Within ML-DFT (r2SCAN), Te and Cr on each other's sites in Cr3Te in P42/n (charge: 0) is found to have an energy to exchange two nearby atoms of 2.78 eV.
F on Se's site in Sc2Se3 in Fddd (in the growth that favours it most) was studied in ML-r2SCAN with HSE06 band edges (remark: further charges may be stable), where its formation energy with Fermi level in mid gap equals 0.49 eV.
hexagonal Y₂CrPt₄Si₃ in P6₃/mcm, hexagonal was studied in ML-hybrid DFT (HSE06), where its predicted band gap equals 0.00 eV.
Within ML-r2SCAN+rVV10 with HSE06 band edges, monolayer HfSe₂ in contact with IrTe₂ (remark: this method failed a lab check) is found to have an electron barrier of 0.30 eV.
monoclinic C₅H₃NO₅ in Pm, monoclinic was studied in ML-r2SCAN+rVV10, where its bulk modulus equals 17.6 GPa.
Within an ML model of a learned potential, amorphous Sr55Mg45 oxide is found to have a density of 3.86 g/cm³.
the (10-11) rhombohedral GdGa₃ surface in R-3m, rhombohedral was studied in ML-DFT (r2SCAN), where its work function equals 3.96 eV.
Within ML-r2SCAN0, cubic Ba₁₆O₁₅Se in Im-3m, cubic is found to have a predicted band gap of 4.22 eV.
Within ML-r2SCAN+U, monoclinic NiAlW₂O₈ in P2, monoclinic is found to have an energy of formation of -2.26 eV/atom.
Te and Cu on each other's sites in monoclinic CuAsTe₂ in C2/m, monoclinic (charge: 0) was studied in ML-r2SCAN+rVV10, where its energy to exchange two nearby atoms equals 1.60 eV.
Within ML-r2SCAN and r2SCAN+rVV10, cubic cesium tellurium bromide in Fm-3m, cubic is found to have a static permittivity of 7.0.
Within ML-r2SCAN+rVV10, the (001) tetragonal Ba₄MgBeO₆ surface in I4mm, tetragonal is found to have an ionization energy of 2.86 eV.
L21 HoCu₂In was studied in ML-DFT (r2SCAN), where its bulk modulus equals 98 GPa.
Within ML-DFT (r2SCAN), trigonal Hf₃Zr₃In₂N in P-3m1, trigonal is found to have a phonon-limited resistivity at 300 K of 104 μΩ cm.
Within ML-DFT (r2SCAN), tetragonal Cs₂PbGe in I-4c2, tetragonal is found to have a mean lattice thermal conductivity with one isotope of each element at 300 K by the Boltzmann equation in r2SCAN of 0.240 W/(m K).
the (001) monoclinic Ag₇Hg(AsO₄)(SO₄)Te₂ surface in P2₁, monoclinic was studied in ML-DFT (r2SCAN), where its ionization energy equals 5.82 eV.
Within ML-r2SCAN+rVV10 with HSE06 band edges, R-3c IrF3(01-12) on Fd-3m Ge(100) is found to have a valence offset (film less substrate) of -0.98 eV.
K3LiYHg2F11 in Pbam was studied in ML-DFT (r2SCAN), where its energy of formation equals -2.88 eV/atom.
monolayer GeS in contact with Au (110) was studied in ML-r2SCAN+rVV10, where its unrelaxed work of separation equals 1.08 J/m².
Within ML-DFT (r2SCAN), orthorhombic La₃AlN₄ in Immm, orthorhombic is found to have a hole mass of 1.01 m_e.
As_Se in orthorhombic Na₂MnSe₂ in Ibam, orthorhombic was studied in ML-r2SCAN with HSE06 band edges (remark: further charges may be stable), where its transition level above valence band (0/-1) equals 1.35 eV.
the (100) orthorhombic SmGeO₃ surface in Pnma, orthorhombic was studied in an ML model of the study of adsorption in HSE06+D4 (starting from r2SCAN's structures), where its adsorption energy of H by HSE06+D4 equals 0.02 eV.
Within ML-DFT (r2SCAN), Ca5Mg2Sc2S10 in C2/m (remark: without LO-TO splitting) is found to have a top optical phonon of 348 cm-1.
Within ML-r2SCAN+rVV10, non-crystalline Zr₀.₇₈Y₀.₁₁Si₀.₁₁O₁.₉₄ (remark: a learned potential made the glass) is found to have a density of 5.17 g/cm³.
TmWSn in Pnma was studied in ML-r2SCAN, quasi-harmonic to first order, where its mean linear thermal expansion at 300 K by r2SCAN equals 8.1 10⁻⁶/K.
non-crystalline Te₀.₃₉In₀.₃₄Sn₀.₂₇O₁.₈₃ was studied in ML-r2SCAN+rVV10 (remark: a learned potential made the glass), where its Young's modulus equals 78 GPa.
Within ML-DFT (r2SCAN), trigonal In₆B in P-3m1, trigonal is found to have a phonon-limited resistivity at 300 K of 21.7 μΩ cm.
Within ML-r2SCAN+rVV10, non-crystalline carbon-hydrogen (97 at.% C and 3 at.% H, 2.924 g/cm3) (remark: a learned potential made the glass) is found to have a formation energy of 0.57 eV/atom.
Within ML-r2SCAN+rVV10 with HSE06 band edges, As_Ag in tetragonal Ag₂MgGeTe₄ in I-42m, tetragonal (remark: further charges may be stable) is found to have a transition level above valence band (+1/0) of 0.40 eV.
the (1-20) triclinic Ba₃CO₄ surface in P-1, triclinic was studied in ML-r2SCAN+rVV10, where its ionization energy equals 2.95 eV.
the (130) orthorhombic BaYCuSe₃ surface in Cmcm, orthorhombic was studied in ML-RPBE, where its adsorption energy of CO by RPBE equals -0.41 eV.
triclinic LaSbAsSe₂ in P-1, triclinic was studied in ML-r2SCAN+rVV10, where its hole mass equals 0.54 m_e.